A fitted model's guesses for known or invented materials.

Cs3 Li14 Mg10 [No. 229], Cs hopping between interstitial positions, path: the easiest / ML-r²SCAN on a learned potential's paths / migration barrier: 0.24 eV
C2H10CeCl3O3 [P-1] / ML-r²SCAN+rVV10 / formation energy: -1.10 eV/atom